ML-r2SCAN+rVV10 predicts that scandium tungsten germanide (ScWGe₂) (P-43m) has a formation energy from the elements of -0.2 eV per atom. ML-r2SCAN+U predicts that zirconium iridium oxide (Zr₁₅IrO₃₂) (P1) has a formation energy from the elements of -3.6 eV per atom. ML-DFT (r2SCAN) predicts that SrAg2F4 (Amm2) has a formation energy from the elements of -2.4 eV per atom. ML-r2SCAN+U+rVV10 gives Sr₁₀TcAs₂O₁₇ (P6₃/mmc) a formation energy from the elements of -2.7 eV per atom.